Approximate values: calculated results with some random noise added.

Density functional theory with approximate DFT-HSE06 puts the metastable transition level ε(0/−) measured down from the CBM for the tin-strontium pair (SnHf–SrHf) in baddeleyite-type HfO<sub>2</sub> (remark: the host may rearrange around Sn_Hf–Sr_Hf(0)) at 3.95 eV.
System: F on O's site next to Li on Mg's site in MgO (Fm-3m); functional: approximate DFT-HSE06; binding energy of the complex (neutral pair from neutral constituents, positive = bound): 6.45 eV.
For Pb in place of Ge or Si at the interface of Si0.5Ge0.5 on Ge(001) (1.55×10¹⁴ per cm²) (remark: the alloy is an ordered stand-in), the change in ΔE<sub>v</sub> and ΔE<sub>c</sub> (Si<sub>0.5</sub>Ge<sub>0.5</sub> − Ge) at the approximate DFT-r2SCAN level of theory is 0.0 eV.
System: F migration by the vacancy mechanism in HfO2 (P21/c, monoclinic, on O's site, paired with a vacancy of O, charge +3) (remark: The guest and the vacancy have formal charges of one sign, so they may repel, and be kept together only by the definition); functional: approximate DFT-HSE06; highest saddle-point energy for solute jumps: about 0.83 eV.
The short answer is that the approximate dielectric-dependent hybrid + SOC VBM of BiScO<sub>3</sub> relative to Sr<sub>0.5</sub>Pb<sub>0.5</sub>Hf<sub>0.5</sub>Ti<sub>0.5</sub>O<sub>3</sub> for the interface of BiScO<sub>3</sub> with Sr<sub>0.5</sub>Pb<sub>0.5</sub>Hf<sub>0.5</sub>Ti<sub>0.5</sub>O<sub>3</sub>, pseudomorphic on Sr<sub>0.5</sub>Pb<sub>0.5</sub>Hf<sub>0.5</sub>Ti<sub>0.5</sub>O<sub>3</sub>(001) is about 0.07 eV.
Approximate DFT-r2SCAN segregation energy relative to bulk silicon for F in an interfacial interstitial site of the Ge-on-Si(001) heterostructure (1.69×10¹⁴ per cm²): about -0.11 eV.
Based on approximate DFT-r2SCAN, the W<sub>sep</sub> (unrelaxed) for Hf<sub>3</sub>Pd on a-SiO<sub>2</sub> (remark: a learned potential made the glass) is estimated at 2.1 J m-2.
Note that the approximate DFT-HSE06 binding energy of the complex (neutral pair from neutral constituents, positive = bound) for the gold-sulfur pair (AuSi–SSi) in c-Si is about 2.12 eV.
Checked the approximate DFT-r2SCAN ΔG<sub>seg</sub> (bulk → GB) for Sr in Ir at 750 K and got -2.62 eV.
If you need the Schottky barrier height for holes for the SiGe(001)/YAg interface (remark: this method failed its lab check), approximate r2SCAN with HSE06 band edges gives about 0.27 eV.
The approximate r2SCAN (VASP, relaxed) functional places the segregation energy with respect to a bulk site for a-Ni<sub>0.50</sub>Si<sub>0.50</sub>/Si (contact sample 3, dopant: Se_Si, plane 1, site 1, NN: 4 Si) at about -1.82 eV.
Applied to silver-vacancy-assisted migration of silver-site rhenium in Ag (#225, fcc) (remark: The lowest form has the vacancy as far from the guest as the definition allows, so they may repel, and be kept together only by the definition), approximate DFT-r2SCAN gives the diffusional activation energy as about 1.70 eV.
The entry for the chlorine-zinc pair (ClO–ZnCu) in cuprite (Cu<sub>2</sub>O) (remark: the host may rearrange around Cl_O–Zn_Cu(-2); the host may rearrange around Cl_O(-1)) records the approximate DFT-HSE06 binding energy of the complex ((Cl<sub>O</sub>-Zn<sub>Cu</sub>)′′ from Cl<sub>O</sub>′ + Zn<sub>Cu</sub>′, positive = bound) as about 0.97 eV.
Result for zinc replacing germanium or silicon at the interface between the Ge layer and the Si<sub>0.25</sub>Ge<sub>0.75</sub>(001) substrate (1.59×10¹⁴ per cm²) (remark: the alloy is an ordered stand-in), approximate DFT-r2SCAN level, energy for Ge-site substitution in the second atomic layer of Ge with respect to the main interfacial site: about 0.01 eV.
Property: E<sub>seg</sub> per defect; system: a Σ3 (111) twin boundary in iridium with silicon replacing the host atom at one spacious site per 2 boundary unit cells; approximate DFT-r2SCAN value: about -0.41 eV.
Applied to TaSi<sub>2</sub>(10-11)/SrSi<sub>6</sub>N<sub>8</sub>(010) (remark: this method failed a lab check: a barrier's change between two metals on one substrate), approximate r2SCAN+rVV10 with HSE06 band edges gives the Schottky barrier height for electrons as 2.1 eV.
With approximate DFT-r2SCAN, the lowest energy found at a separation of 4.13 Å relative to the nearest-neighbor pair (charge state +3) for the fluorine-vacancy pair (FO–VO) in tetragonal rutile SnO<sub>2</sub> is 0.60 eV.
